Estimates for ideal, clean interfaces

- fcc Co(111)/K2SO4(001) interface: surrogate r2SCAN+rVV10 (remark: this method failed a lab check: work of separation) work of interfacial separation 0.3 J/m²
- TiB2(0001)/AgI(111)A interface: surrogate r2SCAN+rVV10 (remark: this method failed a lab check: work of separation) work of interfacial separation 2.02 J/m²
- Ni(001) on Mo-ended Mo2B(001) (CuAl2 structure): surrogate r2SCAN+rVV10 (remark: this method has passed no lab check, and failed one on pairs that react) work of separation (WoS) 4.84 J/m²
- Na(110) on a C-terminated W2C(110) substrate: surrogate r2SCAN+rVV10 (remark: this method has passed no lab check, and failed one on pairs that react) work of separation (WoS) 1.46 J/m²
- HfMo2(111)/Ti6O(10-10) interface: surrogate r2SCAN+rVV10 work of interfacial separation 5.22 J/m²
- I4/mmm Mn2Au(001) on P63/mmc Zr(0001): surrogate r2SCAN+rVV10 work of interfacial separation 3.51 J/m²
- Rh2P(111)/Ti3AlN(111) interface: surrogate r2SCAN+rVV10 work of interfacial separation 3.9 J/m²
- ZrB12(100)/SmSF(001) interface: surrogate r2SCAN+rVV10 (remark: this method failed a lab check: work of separation) work of interfacial separation 1.52 J/m²